| formula | symmetry | case | theory | remark | result |
|---|---|---|---|---|---|
| Rb6Ba4PaTaO12 | P-1 | (010) surface | ML-DFT-r2SCAN | - | surface energy γ 0.41 J/m2 |
| Si0.34375Ge0.65625/Zn0.8125Mg0.1875Se on Si0.5Ge0.5(001) | - | - | ML-HSE06 with spin–orbit coupling | this method failed a lab check | Ec(Zn0.8125Mg0.1875Se) - Ec(Si0.34375Ge0.65625) 0.03 eV |
| Mg2In2GaSbTe6Se2 | P1 | - | ML-r2SCAN and r2SCAN+rVV10 | - | static dielectric constant κ 13.1 |
| Cs3Ba5NiO6 | P-3m1 | - | ML-DFT-r2SCAN | - | ωp 1.00 eV |
| Sc2O2S (0001) (P6_3/mmc) with a SrV2O6 (100) (Pnma) overlayer | - | - | ML-r2SCAN+rVV10 with HSE06 band edges | - | Ev(SrV2O6) - Ev(Sc2O2S) -3.63 eV |
| melt-quenched amorphous Ge0.66La0.24Ta0.1O1.11N0.55 | - | - | ML-DFT-r2SCAN | a learned potential made the glass | form. energy -2.00 eV/atom |
| CaZrGe2O7 | C2 | - | ML-DFT-r2SCAN | - | ε∞ 3.43 |
| VAsCl2O2F | Amm2 | - | ML-r2SCAN+U | without LO-TO splitting | maximum zone-center phonon frequency (no LO-TO splitting) 905 cm⁻¹ |
| RhS2O6 | P-31m | (2-1-11)-oriented surface | ML-DFT-r2SCAN | - | electron work function 5.90 eV |
| amorphous As25Te43Se32 | - | - | ML-r2SCAN+rVV10 | a learned potential made the glass | energy of formation from the elements 0.06 eV/atom |
| amorphous Ta0.9Y0.1O2.4 on GaSb | - | - | ML-r2SCAN with hybrid band edges | a learned potential made the glass; this method failed a lab check | conduction-edge offset (Ta0.9Y0.1O2.4 minus GaSb) 1.37 eV |
| K2SiSe3 | Cc | - | ML-r2SCAN+rVV10 | without LO-TO splitting | maximum zone-center phonon frequency (no LO-TO splitting) 477 cm⁻¹ |